Properties predicted by machine learning for real and hypothetical materials (not simulated directly)

When Si_B in Sr7MgB7Te24N in C222_1 (under the most favorable growth conditions for the defect) is calculated with ML-r2SCAN+rVV10 with HSE06 band edges (remark: further charges may be stable), the formation energy with Fermi level in mid gap is 1.31 eV. We ran ML-r2SCAN with HSE06 band edges on Al on Si's site in Si3P4 in P-43m (in the growth that favours it most) (remark: further charges may be stable) and found that its formation energy with Fermi level in mid gap is 0.81 eV. When C_N in Ba4MgSi2N6 in Fddd (under the most favorable growth conditions for the defect) is calculated with ML-r2SCAN with HSE06 band edges (remark: further charges may be stable), the formation energy with Fermi level in mid gap is 1.89 eV. We ran an ML model of the study of a defect (r2SCAN, against HSE06's band edges) on Cr_Nb in ordered LiTa0.25Nb0.75O3 in R3 (remark: further charges may be stable) and found that its defect's formation energy in mid-gap, under the growth that favours it is 0.23 eV. We ran ML-r2SCAN with HSE06 band edges on Sc_Gd in GdScSiB4O11 in P4_12_12 (under the most favorable growth conditions for the defect) (remark: further charges may be stable) and found that its formation energy with Fermi level in mid gap is 0.64 eV. We ran ML-r2SCAN with HSE06 band edges on O_i in KZn4(PO4)3 in Pccn (under the most favorable growth conditions for the defect) (remark: further charges may be stable) and found that its formation energy with Fermi level in mid gap is 2.90 eV. When As_Se in Zn2Al2Se5 (zinc aluminum selenide) in Cmc2_1 is calculated with an ML model of the study of a defect (r2SCAN, against HSE06's band edges, with one trapped carrier's self-interaction removed) (remark: further charges may be stable), the defect's formation energy in mid-gap, under the growth that favours it is 0.62 eV. When v_Zn in ordered ZnTe0.25S0.75 in P-43m (under the most favorable growth conditions for the defect) is calculated with ML-r2SCAN with HSE06 band edges (remark: further charges may be stable), the formation energy with Fermi level in mid gap is 1.24 eV. We ran ML-r2SCAN with HSE06 band edges on v_S in Sn2GeS4 in Pnma (under the most favorable growth conditions for the defect) (remark: further charges may be stable) and found that its formation energy with Fermi level in mid gap is 0.85 eV. We ran ML-r2SCAN+rVV10 with HSE06 band edges on P_S in WS2 (tungsten sulfide) in R3m (under the most favorable growth conditions for the defect) (remark: further charges may be stable) and found that its formation energy with Fermi level in mid gap is 0.36 eV. We ran ML-r2SCAN+rVV10 with HSE06 band edges on As_Se in Ag2CdGeTe2Se2 in C2 (under the most favorable growth conditions for the defect) (remark: further charges may be stable) and found that its formation energy with Fermi level in mid gap is 0.82 eV. We ran ML-r2SCAN with HSE06 band edges on Ba on Au's site in ScAuSn in F-43m (in the growth that favours it most) (remark: further charges may be stable) and found that its formation energy with Fermi level in mid gap is 5.85 eV. We ran ML-r2SCAN with HSE06 band edges on interstitial F in AgVF6 in C2/m (in the growth that favours it most) (remark: further charges may be stable) and found that its formation energy with Fermi level in mid gap is 1.05 eV. We ran ML-r2SCAN with HSE06 band edges on v_K in C4H4KN3O5 in P-1 (under the most favorable growth conditions for the defect) (remark: further charges may be stable) and found that its formation energy with Fermi level in mid gap is 1.23 eV. When F_S in ordered Cd0.25Zn0.75S in P-43m (under the most favorable growth conditions for the defect) is calculated with ML-r2SCAN with HSE06 band edges (remark: further charges may be stable), the formation energy with Fermi level in mid gap is 0.82 eV. When H_i in ordered ZnSnSb0.5P1.5 in C2 is calculated with an ML model of the study of a defect (r2SCAN+rVV10, against HSE06's band edges) (remark: further charges may be stable), the defect's formation energy in mid-gap, under the growth that favours it is 1.51 eV. We ran an ML model of the study of a defect (r2SCAN, against HSE06's band edges) on As_N in AlN (aluminum nitride) in P6_3mc (remark: further charges may be stable) and found that its defect's formation energy in mid-gap, under the growth that favours it is 3.74 eV. When v_S in CrPS4 in P-1 (under the most favorable growth conditions for the defect) is calculated with ML-r2SCAN+rVV10 with HSE06 band edges (remark: further charges may be stable), the formation energy with Fermi level in mid gap is 0.93 eV. When S_Cl in Sn3S2Cl2 in C2/m (under the most favorable growth conditions for the defect) is calculated with ML-r2SCAN with HSE06 band edges (remark: further charges may be stable), the formation energy with Fermi level in mid gap is -0.06 eV. When W_Nb in columbite MgNb2O6 (under the most favorable growth conditions for the defect) is calculated with ML-r2SCAN with HSE06 band edges (remark: further charges may be stable), the formation energy with Fermi level in mid gap is -1.15 eV. We ran ML-r2SCAN with HSE06 band edges on v_K in K5Al3Cr2Cu5S5 in P2_1 (under the most favorable growth conditions for the defect) (remark: further charges may be stable) and found that its formation energy with Fermi level in mid gap is 0.34 eV. When H_i in Mg2Si (magnesium silicide) in Fm-3m is calculated with an ML model of the study of a defect (r2SCAN, against HSE06's band edges) (remark: further charges may be stable), the defect's formation energy in mid-gap, under the growth that favours it is 1.40 eV. We ran ML-r2SCAN with HSE06 band edges on Al_i in ordered In0.5Al0.5N in I-42d (under the most favorable growth conditions for the defect) (remark: further charges may be stable) and found that its formation energy with Fermi level in mid gap is 3.48 eV. We ran an ML model of the study of a defect (r2SCAN, against HSE06's band edges) on H_i in ZnGeO3 in R3c (remark: further charges may be stable) and found that its defect's formation energy in mid-gap, under the growth that favours it is 0.24 eV. We ran ML-r2SCAN with HSE06 band edges on Sb_Ge in TiPtGe (titanium platinum germanide) in F-43m (under the most favorable growth conditions for the defect) (remark: further charges may be stable) and found that its formation energy with Fermi level in mid gap is -0.06 eV. When Li_i in intermetallic La3Cu3Bi4 in I-43d is calculated with an ML model of the study of a defect (r2SCAN+rVV10, against HSE06's band edges) (remark: further charges may be stable), the defect's formation energy in mid-gap, under the growth that favours it is 1.68 eV. When Ba vacancy in BaSr2MgHf2O8 in P-3m1 (in the growth that favours it most) is calculated with ML-r2SCAN with HSE06 band edges (remark: further charges may be stable), the formation energy with Fermi level in mid gap is -0.21 eV. When Se vacancy in AgMgHgSiSe4 in I-4 (in the growth that favours it most) is calculated with ML-r2SCAN with HSE06 band edges (remark: further charges may be stable), the formation energy with Fermi level in mid gap is 1.47 eV. When Cu_Te in K2MgSnTe4 (potassium magnesium tin telluride) in I-42m (under the most favorable growth conditions for the defect) is calculated with ML-r2SCAN+rVV10 with HSE06 band edges (remark: further charges may be stable), the formation energy with Fermi level in mid gap is 1.87 eV. When S vacancy in SbCuZnS3 in P212121 (in the growth that favours it most) is calculated with ML-r2SCAN with HSE06 band edges (remark: further charges may be stable), the formation energy with Fermi level in mid gap is 1.73 eV. When N_S in wurtz-kesterite Ag2ZnSiS4 (under the most favorable growth conditions for the defect) is calculated with ML-r2SCAN with HSE06 band edges (remark: further charges may be stable), the formation energy with Fermi level in mid gap is 2.19 eV. When H_i in Hg2GeO4 in I-42d is calculated with an ML model of the study of a defect (r2SCAN, against HSE06's band edges) (remark: further charges may be stable), the defect's formation energy in mid-gap, under the growth that favours it is -0.47 eV.